Surrogate-model predictions for possibly hypothetical materials (not first-principles results)

ML-r²SCAN+rVV10 run on tetragonal MnO₂(110) with a tetragonal PrOI(001) overlayer (remark: this method failed a lab check) finished: work of separation = 0.29 J/m²
ML-r²SCAN+rVV10 run on cubic CaO(100) with a cubic C(111) overlayer (remark: this method failed a lab check) finished: work of separation = 1.34 J/m²
ML-r²SCAN+rVV10 run on trigonal MgBr₂(0001) with a rhombohedral IrF₃(0001) overlayer (remark: this method failed a lab check) finished: work of separation = 0.62 J/m²
ML-r²SCAN+rVV10 run on R-3 ScCl3(0001) on Pnma YScO3(110) (remark: this method failed a lab check) finished: work of separation = 0.33 J/m²
ML-r²SCAN+rVV10 run on Pa-3 PdAs2(100) on Pnma MoO3(100) (remark: this method failed a lab check) finished: work of separation = 0.42 J/m²
ML-r²SCAN+rVV10 run on cubic Cu(100) with a hexagonal Y₅Si₃(101̄0) overlayer, coincidence cell 2 (remark: this method failed a lab check) finished: work of separation = 2.89 J/m²
ML-r²SCAN+rVV10 run on cubic YRh₂(100) with a trigonal ZrSe₂(0001) overlayer, coincidence cell 2 (remark: this method failed a lab check) finished: work of separation = 1.72 J/m²
ML-r²SCAN+rVV10 run on tetragonal Ba₂Nb₅O₉(001) with a tetragonal MgGeP₂(001) overlayer (remark: this method failed a lab check) finished: work of separation = 1.26 J/m²
ML-r²SCAN+rVV10 run on rhombohedral Bi₂Te₂Se(0001) with a rhombohedral Ba₃Nb₂O₈(011̄2) overlayer (remark: this method failed a lab check) finished: work of separation = 0.30 J/m²
ML-r²SCAN+rVV10 run on cubic Ar(100) with a tetragonal NbAs(001) overlayer (remark: this method failed a lab check) finished: work of separation = 0.21 J/m²
ML-r²SCAN+rVV10 run on tetragonal Hf₅Te₄(110) with a trigonal CaMg₂Bi₂(0001) overlayer (remark: this method failed a lab check) finished: work of separation = 0.79 J/m²
ML-r²SCAN+rVV10 run on R3c BiFeO3(11-20) on P3121 GeO2(10-11) (remark: this method failed a lab check) finished: work of separation = 1.92 J/m²
ML-r²SCAN+rVV10 run on orthorhombic CdUO₄(010) with a cubic SrZrO₃(100) overlayer (remark: this method failed a lab check) finished: work of separation = 1.50 J/m²
ML-r²SCAN+rVV10 run on R-3c IrF3(0001) on Pm-3n Cr3Si(110) (remark: this method failed a lab check) finished: work of separation = 4.74 J/m²
ML-r²SCAN+rVV10 run on cubic HfO₂(110) with a cubic GaN(110) overlayer (remark: this method failed a lab check) finished: work of separation = 1.85 J/m²
ML-r²SCAN+rVV10 run on P4/nmm CaHBr(001) on Pnma Sb2Se3(100) (remark: this method failed a lab check) finished: work of separation = 0.17 J/m²